Learned estimates of DFT results for materials that may not exist (not simulated directly).

crystal	symmetry	system	functional	remark	result
Bi2H12C16I6O5	P21/c	-	ML-r²SCAN+rVV10	-	mh 1.46 m_e
Al2Te5	I4/m	-	ML-r²SCAN+rVV10	-	mh 0.57 m_e
MgGeAs2 (magnesium germanium arsenide)	I-42d	O atom occupying an As lattice site (O_As), in the growth that favours it most	ML-r²SCAN with HSE06 band edges	further charges may be stable	formation energy with the Fermi level at midgap 2.71 eV
SrCu2SiO4	I-42m	-	ML-hybrid DFT (HSE06)	-	estimated E_gap 2.12 eV
RbAlI3	P-1	-	ML-r²SCAN+rVV10	-	average electron effective mass 0.96 m_e
Pd(NH3)2(NO2)2	P-1	-	ML-r²SCAN+rVV10	-	estimated E_gap 2.32 eV
La6Sc4H15N15	P-1	-	ML-DFT (r2SCAN)	-	r2SCAN electronic dielectric constant 5.30
Mg2NbRh3	P-3m1	-	ML-DFT (r2SCAN)	-	shear modulus of elasticity 78 GPa
molybdenum monocarbide (10-10) on a NdCuS2(001) substrate	-	-	ML-r²SCAN+rVV10	this method failed a lab check	work of separation per unit area 1.37 J/m^2
YAu2Si2	I4/mmm	(103)-oriented surface	ML-RPBE	-	RPBE-calculated nitrogen adsorption energy ΔE_N* -0.38 eV
Sr3NiSb2O9	P-3m1	(01-12)-oriented surface	ML-DFT (r2SCAN)	-	valence band maximum below the vacuum level 5.34 eV
Pd	Fm-3m	dilute Co solute	ML-DFT (r2SCAN)	-	impurity solution energy relative to its pure element -0.13 eV
BiZn3O3F5	Pmn21	-	ML-r²SCAN+rVV10	-	shear modulus of elasticity 45.9 GPa
AlAsS4	I-4m2	-	ML-r²SCAN and r²SCAN+rVV10	-	low-frequency dielectric constant 6.8
amorphous indium-antimony-tellurium (23 at.% In, 48 at.% Sb and 29 at.% Te)	-	-	ML-r²SCAN+rVV10	a learned potential made the glass	Young's modulus E 31.4 GPa
BaMg2Sb2	P-3m1	(10-12)-oriented surface	ML-r²SCAN+rVV10	-	valence band maximum below the vacuum level 4.04 eV